Estimated by a model fitted to DFT

With estimated r²SCAN+rVV10, we obtain for the rhombohedral BaGeF6(11-20)/hexagonal CdSe(10-10) interface a W_sep of 0.3 J/m^2.

With estimated r²SCAN+rVV10, we obtain for the rhombohedral Ba3As2O8(01-12)/monoclinic MgWO4(010) interface a W_sep of 0.7 J/m^2.

With estimated r²SCAN+rVV10, we obtain for P4/mmm TiAl(001) on I41/a SrWO4(101) (remark: this method failed a lab check: work of separation) a W_sep of 1.4 J/m^2.

Calculations on Fm-3m Pd(100) on Pnma IrGe(011) with estimated r²SCAN+rVV10 yield a W_sep of 3.2 J/m^2.

With estimated r²SCAN+rVV10, we obtain for the orthorhombic LaRh(001)/cubic BN(110) interface (remark: this method failed a lab check: work of separation) a W_sep of 1.6 J/m^2.

Calculations on P63/mmc Mg(0001) on Cmcm DyCl3(010) with estimated r²SCAN+rVV10 (remark: this method failed a lab check: work of separation) yield a W_sep of 0.5 J/m^2.

With estimated r²SCAN+rVV10, we obtain for the tetragonal Ti5Te4(110)/rhombohedral BaGeF6(10-10) interface (remark: this method failed a lab check: work of separation) a W_sep of 0.4 J/m^2.

Calculations on the cubic ZrMo2(110)/rhombohedral LaCuO3(10-14) interface with estimated r²SCAN+rVV10 yield a W_sep of 6.5 J/m^2.

With estimated r²SCAN+rVV10, we obtain for Sn(100) on Ta2O5(110) (B-type pentoxide structure) (remark: this method failed a lab check: a work of adhesion's change between two substrates) a W_sep of 0.6 J/m^2.

With estimated r²SCAN+rVV10, we obtain for P4/nmm WO3(001) on Pnma Ba3GeO(010) a W_sep of 1.7 J/m^2.

With estimated r²SCAN+rVV10, we obtain for Pd(001) in contact with ZrSi2(001) (C49 structure) (remark: this method has passed no lab check, and failed one on pairs that react) a W_sep of 4.3 J/m^2.

Calculations on the cubic Ir(100)/cubic TiW(100) [bcc (100)] interface with estimated r²SCAN+rVV10 yield a W_sep of 6.5 J/m^2.

With estimated r²SCAN+rVV10, we obtain for the orthorhombic SrSn(010)/rhombohedral BaSiF6(11-20) interface (remark: this method failed a lab check: work of separation) a W_sep of 0.5 J/m^2.

With estimated r²SCAN+rVV10, we obtain for the cubic ScB12(111)/cubic Ni(110) interface a W_sep of 5.1 J/m^2.

Calculations on the monoclinic Pt3Si(10-1)/cubic La2Zr2O7(110) interface with estimated r²SCAN+rVV10 (remark: this method failed a lab check: work of separation) yield a W_sep of 1.4 J/m^2.

Calculations on the cubic Ag(111)/cubic ZrO2(110) interface with estimated r²SCAN+rVV10 (remark: this method failed a lab check: work of separation) yield a W_sep of 0.9 J/m^2.

With estimated r²SCAN+rVV10, we obtain for the cubic NiO(100)/tetragonal ThOS(001) interface a W_sep of 0.7 J/m^2.

With estimated r²SCAN+rVV10, we obtain for the hexagonal VB2(10-12)/trigonal SrZn2As2(0001) interface (remark: this method failed a lab check: work of separation) a W_sep of 2.1 J/m^2.

Calculations on the cubic YB6(111)/trigonal ZrTe2(0001) interface with estimated r²SCAN+rVV10 yield a W_sep of 0.5 J/m^2.

With estimated r²SCAN+rVV10, we obtain for the hexagonal Mo2GaC(10-10)/rhombohedral GeTe(11-20) interface (remark: this method failed a lab check: work of separation) a W_sep of 1.2 J/m^2.

Calculations on the cubic TbHg(100)/hexagonal LaSeF(10-10) interface with estimated r²SCAN+rVV10 (remark: this method failed a lab check: work of separation) yield a W_sep of 1.6 J/m^2.

Calculations on Rh(001) in contact with Si-terminated Ti3SiC2(0001) (312 MAX structure) with estimated r²SCAN+rVV10 (remark: this method has passed no lab check, and failed one on pairs that react) yield a W_sep of 6.1 J/m^2.

With estimated r²SCAN+rVV10, we obtain for the rhombohedral CaCO3(10-14)/monoclinic As2Te3(100) interface a W_sep of 0.2 J/m^2.

Calculations on the hexagonal WN(0001)/cubic Na(100) interface with estimated r²SCAN+rVV10 yield a W_sep of 2.8 J/m^2.

With estimated r²SCAN+rVV10, we obtain for P4/mmm FePt(001) on P-4m2 AlGaAs2(001) [zincblende (100)] (remark: this method failed a lab check: work of separation) a W_sep of 3.1 J/m^2.

Calculations on the cubic Mo(110)/rhombohedral KLaTe2(10-14) interface with estimated r²SCAN+rVV10 (remark: this method failed a lab check: work of separation) yield a W_sep of 1.4 J/m^2.

Calculations on Au(111) in contact with RuB2(210) (ruthenium diboride structure) with estimated r²SCAN+rVV10 (remark: this method has passed no lab check, and failed one on pairs that react) yield a W_sep of 2.7 J/m^2.

Calculations on the tetragonal W5Si3(110)/cubic BeS(110) interface with estimated r²SCAN+rVV10 (remark: this method failed a lab check: work of separation) yield a W_sep of 1.3 J/m^2.

With estimated r²SCAN+rVV10, we obtain for Pt(111) in contact with PtSi(210) (MnP structure) (remark: this method has passed no lab check, and failed one on pairs that react) a W_sep of 3.5 J/m^2.

Calculations on Ag(001) in contact with Si3N4(0001) (α-silicon nitride structure) with estimated r²SCAN+rVV10 (remark: this method failed its lab check) yield a W_sep of 1 J/m^2.

Calculations on the cubic SrTe(100)/cubic KI(110) interface with estimated r²SCAN+rVV10 yield a W_sep of 0.3 J/m^2.

Calculations on the hexagonal NbSe2(0001)/trigonal Li2CeP2(0001) interface with estimated r²SCAN+rVV10 (remark: this method failed a lab check: work of separation) yield a W_sep of 0.6 J/m^2.